Estimates for ideal, clean interfaces

Mo2N(001) [I4_1/amd] on a DyNiSb(100) [F-43m] substrate | surrogate r²SCAN+rVV10 (remark: this method failed a lab check: work of separation) | work of separation (WoS) 2.91 J/m2